# A fitted model's guesses for real and hypothetical materials

1. CaRh2O4 (P4122), neutral Ca vacancy, Ca-rich: ML-r2SCAN meta-GGA formation energy 6.32 eV
2. 6H-SiC(0001)/V₃Pd interface: ML-r²SCAN with HSE06 band edges (remark: this method failed a lab check) n-type Schottky barrier 0.73 eV
3. CaCd7Se8 (F-43m), (100) surface, from the bulk band edges: ML-HSE06 hybrid DFT ionization potential 6.09 eV
4. Y₃Ge₄(001) on Bi₂Te₃(0001): ML-r²SCAN+rVV10 with HSE06 band edges (remark: this method failed a lab check) n-type Schottky barrier -0.77 eV
5. Ca₄BeZn₂P₆ (P1): ML-r2SCAN meta-GGA CBM effective mass 0.51 m0
6. Sr₂PtNi₄B₄ (Fmmm): ML-r²SCAN, quasi-harmonic to first order average linear CTE at 300 K (r2SCAN) 9.7 ×10⁻⁶ K⁻¹
7. BaSrCo₂Cl₈ (P-1): ML-r²SCAN+U (remark: without LO-TO splitting) top zone-centre optical mode 304 1/cm
8. Sb–Te–Se–S glass (8 at.% Sb, 19 at.% Te, 64 at.% Se and 9 at.% S): an ML model of a learned potential density 4.57 g/cm3
9. Ba₄ZrS₆ (R-3c): ML-HSE06 with spin-orbit coupling predicted electronic band gap 2.77 eV
10. SrO(100)/hexagonal CdS(11-20) heterojunction: ML-r²SCAN+rVV10 with HSE06 band edges E_v(SrO) - E_v(CdS) -0.34 eV
11. junction between Al₀.₆₈₇₅In₀.₃₁₂₅As and Ga₀.₉₃₇₅Al₀.₀₆₂₅Sb, pseudomorphic on GaAs(001): ML-HSE06 + SOC (remark: this method failed a lab check) E_c(Al₀.₀₆₂₅Ga₀.₉₃₇₅Sb) - E_c(In₀.₃₁₂₅Al₀.₆₈₇₅As) -0.05 eV
12. Cd3BeSe4 (P-43m), Ag on Cd's site: ML-r²SCAN+rVV10 with HSE06 band edges (remark: further charges may be stable) (+/0) charge transition level above the VBM 0.14 eV
13. LiAlRh₄O₈ (C2/c): ML-r2SCAN meta-GGA effective mass of a hole (m*_h) 4.5 m0
14. SrGd₂O₄(001) on a CaF₂(110) substrate, lattice match 2: ML-r²SCAN+rVV10 (remark: this method failed a lab check) work of separation (WoS) 1.01 J/m^2
15. Zr₃SiO₈ (I-42m): ML-r²SCANh high-frequency dielectric constant 4.41
16. Li8MnCr2Ni5O15 (P1): ML-HSE06 hybrid DFT high-frequency dielectric constant 4.53
17. Pm-3m LaMg(110) on Pca21 CoAsS(010): ML-r²SCAN+rVV10 with HSE06 band edges (remark: this method failed a lab check) n-type Schottky barrier 0.74 eV
18. Li5Tl4Ag4Zn2In5S20 (I-4), neutral Ag vacancy, Ag-rich: ML-r²SCAN+rVV10 formation energy 1.51 eV
19. LaB₆(111) on InGaSb₂(100) [zincblende (110)]: ML-r²SCAN+rVV10 with HSE06 band edges (remark: this method failed a lab check) n-type Schottky barrier -0.02 eV
20. I4/mmm ZrH2(101) on F-43m SiGe(110): ML-r²SCAN+rVV10 (remark: this method failed a lab check) work of separation (WoS) 2.02 J/m^2
21. TaRh3 on Si(111): ML-r²SCAN with HSE06 band edges (remark: this method failed a lab check) n-type Schottky barrier 0.64 eV
22. CsScO₂ (P2₁/m), at a temperature of 300 K: ML-r²SCAN+U monoisotopic lattice thermal conductivity 3.8 W/m·K
23. Sr₂CuGaO₃S (P4/nmm): ML-HSE06 hybrid DFT predicted electronic band gap 2.07 eV
24. Ti-ended PbTiO₃(100)–Ru(0001) interface: ML-r²SCAN+rVV10 (remark: this method failed a lab check) interfacial cleavage energy 1.96 J/m^2